Estimated by a model fitted to DFT

At the estimated r²SCAN+rVV10 level, the monoclinic NbTe2 (20-1)/hexagonal AuSn (0001) interface shows a work of separation of 0.89 J/m². According to estimated r²SCAN+rVV10, the orthorhombic IrSi (101)/orthorhombic KO (111) interface (remark: this method failed a lab check: work of separation) has a work of separation of 0.7 J/m². At the estimated r²SCAN+rVV10 level, the fcc Ag (110)/tetragonal Ta5Si3 (110) interface shows a work of separation of 2.87 J/m². At the estimated r²SCAN+rVV10 level, the hexagonal NiAs (10-10)/cubic BaSe (100) interface (remark: this method failed a lab check: work of separation) shows a work of separation of 0.49 J/m². At the estimated r²SCAN+rVV10 level, the hexagonal ZrNi3 (10-10)/orthorhombic TiGe2 (010) interface shows a work of separation of 3.44 J/m². According to estimated r²SCAN+rVV10, the L12 ScRh3 (111)/tetragonal SnO2 (101) interface (remark: this method failed a lab check: work of separation) has a work of separation of 2.78 J/m². At the estimated r²SCAN+rVV10 level, the AgMg (110)/TaN (10−10) (tungsten carbide structure) interface (remark: this method has passed no lab check, and failed one on pairs that react) shows a work of separation of 1.68 J/m². At the estimated r²SCAN+rVV10 level, P63/mmc PtSb(10-11) on Im-3m Li(110) shows a work of separation of 2.38 J/m². According to estimated r²SCAN+rVV10, I41/amd Zr9S2(101) on R-3m RbTmS2(10-14) (remark: this method failed a lab check: work of separation) has a work of separation of 1.64 J/m². According to estimated r²SCAN+rVV10, Ce(001) on Sr-ended SrSnO3(010) (orthorhombic perovskite structure) (remark: this method failed a lab check: a work of adhesion's change between two substrates) has a work of separation of 1.53 J/m². At the estimated r²SCAN+rVV10 level, the orthorhombic ZrSi (001)/rhombohedral KSmS2 (0001) interface (remark: this method failed a lab check: work of separation) shows a work of separation of 0.24 J/m². At the estimated r²SCAN+rVV10 level, the fcc Pb (111)/cubic V3Ge (111) interface shows a work of separation of 2.37 J/m². At the estimated r²SCAN+rVV10 level, Fm-3m Co2MnSi(110) on I4/mmm CaO2(001) (remark: this method failed a lab check: work of separation) shows a work of separation of 3.35 J/m². At the estimated r²SCAN+rVV10 level, the bcc Ta (100)/orthorhombic MgTi2O5 (110) interface (remark: this method failed a lab check: work of separation) shows a work of separation of 2.31 J/m². At the estimated r²SCAN+rVV10 level, I4/mcm TlInTe2(110) on Fddd Sc2Te3(001) shows a work of separation of 0.67 J/m². According to estimated r²SCAN+rVV10, I4/mmm Pa(110) on Fm-3m K2Te(111) (remark: this method failed a lab check: work of separation) has a work of separation of 0.74 J/m².